Rough figures, taken from calculations and perturbed at random.

For substitutional B paired with substitutional B in carbon (Fd-3m), the (2-/-) CTL above the VBM at the approximate r2SCAN level of theory is about 2.3 eV.
In the approximate HSE06 description of Si substituting for Ga paired with a P monovacancy in gallium(III) phosphide (remark: Si_Ga–v_P can rearrange into a lower defect), the (-/0) CTL above the VBM is 1.94 eV.
If you need the upper limit of the migration energy for three-dimensional diffusion for Ge migration by the vacancy mechanism in TiO2 (P42/mnm, rutile, on Ti's site, paired with a vacancy of Ti, charge -4), approximate r2SCAN gives 2.6 eV.
If you need the electron Schottky barrier for hexagonal niobium nitride (10-10) on a tetragonal Cs₂HgO₂(001) substrate (remark: this method failed a lab check: a barrier's change between two metals on one substrate), approximate r2SCAN+rVV10 with HSE06 band edges gives about 2.7 eV.
When Zn replacing Ge or Si at the interface between Si₀.₅Ge₀.₅ and the Si(110) substrate (at a coverage of 1.19 × 10¹⁴ atoms cm⁻²) (remark: the alloy is an ordered stand-in) is treated with approximate r2SCAN, the E(Si site, bulk Si₀.₅Ge₀.₅) − E(main interface site) is about -0.09 eV.
With approximate HSE06, the metastable (-/0) CTL below the CBM for C substituting for O paired with H at an interstitial site in ordered Hf₀.₅Zr₀.₅O₂ (Pc, ordered arrangement of the alloy atoms) is about 3.23 eV.
Property: (3-/2-) CTL below the CBM; system: O on N's site next to O on N's site in beta-Si3N4 (P63/m) (remark: the host may rearrange around O_N–O_N(-2); some electrons of O_N–O_N(-3) may be the host's own); approximate HSE06 value: about 0.08 eV.
Turning to interstitial Hf (Hfᵢ) diffusion in α-quartz silicon dioxide (charge state +2) (remark: The lowest form's or the saddle's largest moves, in the smaller cell and then in HSE06, add up to over 0.8 Å, so HSE06's value is less sure; At the highest saddle the closed shell isn't the lowest electronic state), the approximate HSE06 migration barrier along [0 0 1] amounts to 1.5 eV.
The energy to move the impurity from the Si₀.₇₅Ge₀.₂₅ interior to the silicon interior that approximate HSE06 assigns to the Si/Si₀.₇₅Ge₀.₂₅(001) heterojunction with Cu incorporated interstitially at the interface (at a coverage of 1.66 × 10¹⁴ atoms cm⁻²) (remark: the alloy is an ordered stand-in) is about -0.1 eV.
For interstitial Cr (Crᵢ) diffusion in ordered zinc-blende In₀.₅Ga₀.₅As (charge state +1, unpaired electrons: 5), the ΔEm for migration in the (0 0 1) plane expected from approximate HSE06 is about 0.23 eV.
Result for Al substituting for Hf paired with Al substituting for Hf in ferroelectric orthorhombic hafnium dioxide (remark: the host may rearrange around Al_Hf–Al_Hf(0)), approximate HSE06 level, metastable (-/0) CTL above the VBM: about 2.15 eV.
For Ta migration by the interstitial mechanism in SiGe (F-43m, ordered zinc-blende, charge +1, unpaired electrons: 2), we find the approximate r2SCAN Em (3D) to be about 2.06 eV.
When H at an interstitial site paired with a native O interstitial in indium gallium zinc oxide (P2/m, ordered arrangement of the alloy atoms) is treated with approximate HSE06, the pair binding energy for Hᵢ• + Oᵢ× -> (Hᵢ–Oᵢ)• (energy released on pairing) is 0.17 eV.
[approximate HSE06] The pair binding energy for N_{Ge}× + Oᵢ× -> (N_{Ge}–Oᵢ)× (energy released on pairing) for N on Ge's site next to interstitial O in diamond-cubic Ge (Fd-3m) is 0.76 eV.
